Compound, Symmetry, Case, Theory, Remark, Result
As2O7Os, P21, -, ML-r2SCAN, -, formation energy -1.15 eV per atom
"amorphous Si-N (49 at.% N, balance Si, 2.895 g/cc)", -, -, ML-r²SCAN+rVV10, a learned potential made the glass, Young's modulus 231 GPa
Mo5TiV6, P1, -, ML-r2SCAN, -, shear modulus 54 GPa
CsNdO7Ta2, R-3m, -, ML-r2SCAN, 4f levels left out, estimated band gap 3.20 eV
BFH2O5Zn3, Cm, -, ML-r2SCAN, -, shear modulus 22.2 GPa
Fe4Ge8La, P6/mmm, -, ML-PBEsol, -, resistivity at 300 K 109 μΩ cm
Cu7O32PbW8, P1, -, ML-HSE06, -, electronic permittivity 4.81
N5Ta3, C2/c, substitutional O impurity at the N site, ML-HSE06, further charges may be stable, transition level above valence band (+1/0) 2.31 eV
Ga5In2, C2/c, -, ML-r2SCAN, -, shear modulus 8.8 GPa
Rh (111) bonded to CaZrO3 (001), -, -, ML-r²SCAN+rVV10 with HSE06 band edges, -, electron barrier 2.27 eV
AlNiPdRh, R3m, -, "ML-r²SCAN, quasi-harmonic to first order", -, mean linear thermal expansion at 300 K by r2SCAN 10.6 10⁻⁶/K
Ge3Ho2Pt9Ti3V, Pmm2, -, ML-r2SCAN, -, formation energy -0.98 eV per atom
LiV7Rh4, P-6m2, -, ML-PBEsol, -, bulk modulus 209 GPa
amorphous Fe53Cr25Nb22, -, -, ML-r2SCAN, a learned potential made the glass, density 7.71 g/cm³
pyrite-type PdSb2 (100) contact to trigonal La2O2S (0001), -, -, ML-r²SCAN+rVV10 with HSE06 band edges, this method failed a lab check, electron barrier 2.10 eV
Br5Cd3Cl6Cs5, C2, -, ML-r²SCAN+rVV10, -, hole mass 4.1 m_e